Machine-learning estimates, not calculations

## Pm-3m YMg(111) on F-43m InSb(100)
ML-predicted r2SCAN+rVV10 results
remark: this method failed a lab check: work of separation
work of interfacial separation: 2.5 J m⁻²

## GaN(10-10) [P6<sub>3</sub>mc] on RbI(100) [Fm-3m]
ML-predicted r2SCAN+rVV10 results
work of interfacial separation: 0.7 J m⁻²

## I41/amd Zr9S2(101) on Cmcm Hf3AlN(021)
ML-predicted r2SCAN+rVV10 results
work of interfacial separation: 3.4 J m⁻²

## W<sub>5</sub>Si<sub>3</sub>(100) [I4/mcm] on BaCl<sub>2</sub>(100) [Pnma]
ML-predicted r2SCAN+rVV10 results
remark: this method failed a lab check: work of separation
work of interfacial separation: 0.8 J m⁻²

## Sb(0001)/N-ended Ta<sub>2</sub>N(11−21) interface
ML-predicted r2SCAN+rVV10 results
remark: this method has passed no lab check, and failed one on pairs that react
work of separation (WoS): 0.6 J m⁻²

## Co(10-10) [P6<sub>3</sub>/mmc] on RuAl(110) [Pm-3m]
ML-predicted r2SCAN+rVV10 results
work of interfacial separation: 4.2 J m⁻²

## ErMg(111) [Pm-3m] on SrAl<sub>4</sub>O<sub>7</sub>(100) [C2/c]
ML-predicted r2SCAN+rVV10 results
remark: this method failed a lab check: work of separation
work of interfacial separation: 1.8 J m⁻²

## AlP(110) [F-43m] on Ga<sub>2</sub>O<sub>3</sub>(01-12) [R-3c]
ML-predicted r2SCAN+rVV10 results
work of interfacial separation: 1.2 J m⁻²